formula, space group, case, theory, remark, result
V dissolved in Mo at 600 K, -, -, ML-DFT-r2SCAN, -, ΔG_seg at grain boundaries -0.02 eV
ZrV4Ru5, P4/mmm, -, ML-DFT-r2SCAN, -, estimated VBM–CBM gap 0.00 eV
GaAs1−xPx (x = 0.1875)/AlAs1−xSbx (x = 0.875) (substrate: InP(001)), -, -, ML-HSE06 + SOC, this method failed a lab check, conduction band offset E_c(AlAs0.125Sb0.875) − E_c(GaAs0.8125P0.1875) 0.57 eV
AlGa2SbTe2Se, "Cm, no. 8", -, ML-r²SCAN+rVV10, -, ΔE_f -0.44 eV/atom
ordered AlSb0.25As0.75, "P-43m, no. 215", "arsenic–antimony anti-site defect pair, charge: 0", ML-r²SCAN+rVV10, -, E_f (close antisite pair) -0.26 eV
P6/mmm TiB2(0001) on P21/m TiS3(001), -, -, ML-r²SCAN+rVV10 with HSE06 band edges, this method failed a lab check, Schottky barrier height for electrons -0.03 eV
YKCs2Br6, "P2_1/c, no. 14", -, ML-r²SCAN+rVV10, -, m_e* 4.5 m₀
Rh14Ca5B10, "Pm, no. 6", -, ML-DFT-PBEsol, -, resistivity ρ at 300 K 25.2 μΩ-cm
Fe (110) on top of layered boron nitride-type BN (0001), -, -, ML-r²SCAN+rVV10 with HSE06 band edges, -, Schottky barrier height for electrons 2.75 eV
Ti2Pr2O5S2, "I4/mmm, no. 139", -, ML-DFT-r2SCAN, -, high-frequency dielectric constant 6.27
Ac2NaKN4H4, "Cm, no. 8", -, ML-DFT-r2SCAN, -, m_e* 0.45 m₀
ordered Mg0.5Cd0.5Te, "R3m, no. 160", (11-20) facet, ML-DFT-r2SCAN, -, E_surf 0.32 J m⁻²
Ni27GaSb4As4, "Pbam, no. 55", (211) facet, an ML model of the study of adsorption in HSE06 (starting from r²SCAN+rVV10's structures), -, DFT-HSE06 adsorption energy of atomic oxygen 0.11 eV
Fe8Ir14Rh, R-3m, -, ML-DFT-r2SCAN, -, estimated VBM–CBM gap 0.00 eV
SiWO4, "Aem2, no. 39", "silicon–tungsten anti-site defect pair, charge: 0", ML-r²SCAN+U, -, E_f (close antisite pair) 2.83 eV
melt-quenched amorphous Zr22.4Ca10.4B6.2Al2.5O38.6N19.9, -, -, ML-r²SCAN+rVV10, a learned potential made the glass, formation energy per atom -2.71 eV/atom
melt-quenched amorphous Si-Pb-O (cation ratio Si:Pb = 69:31), -, -, ML-DFT-r2SCAN, a learned potential made the glass, static dielectric constant 8.0
MgS/In0.1875Al0.25Ga0.5625P (substrate: GaAs(110)), -, -, ML-HSE06 + SOC, this method failed a lab check, conduction band offset E_c(In0.1875Al0.25Ga0.5625P) − E_c(MgS) -0.30 eV
Tl4ThSe4, C2/m, -, ML-r²SCAN+rVV10, -, effective mass (holes) 0.73 m₀
BiBa2Rb4PF16, "P1, no. 1", -, ML-DFT-r2SCAN, -, ε_elec from r2SCAN 2.21
Li5Hf4, "I4/m, no. 87", -, ML-DFT (LDA), -, estimated VBM–CBM gap 0.00 eV
GeAs2O5, "C222, no. 21", -, ML-DFT-r2SCAN, -, m_e* 1.07 m₀
CsRa3TaO6, R-3c, -, ML-DFT-r2SCAN, -, high-frequency dielectric constant 3.95
U2Pu3Y5Na10S20, "I-42m, no. 121", -, ML-DFT-r2SCAN, -, shear modulus G 30.7 GPa